Estimates, from a fitted model

ML-estimated thermal conductivity k [W/(m K)]
Ni-Al compound Ni4Al 42.2
P2S3 (Pnma, No. 62) 2.93
In2BaGeSe6 0.54
Bi0.1Li0.9ClO3 1.33
ordered Cs0.5Li1.5Se (C2/m, No. 12) 1.64
SiVCl3F3 (C2/m) 1.73
Sc4Ge3O12 6.7
Ba6Fe4BiO12 (barium iron bismuth oxide) 1.75
I0.1Cl1.9O7 2.08
TlPb2F5 (thallium lead fluoride) 0.67
CeOAsSe2 0.87
Dy3Au5O12 (dysprosium gold oxide) (Ia-3d, No. 230) 3.92
CaFe2Cl6 1.52
AgGe2As3 2.27
V3Si2Te6 2.16
O12SeSm6 2.38
ordered Na0.5Rb0.5I 0.95
Ba0.1Mn0.9S 1.82
Al1.43As0.57Te0.15 15.8
Sc6SiS5 20.9
TbHoO3 (terbium holmium oxide) 2.33
Cd2Sb2Zr 2.04
Fe0.96Yb0.04AlO3 (iron ytterbium aluminum oxide) 8.8
Cu3NbS3.25Se0.75 2.91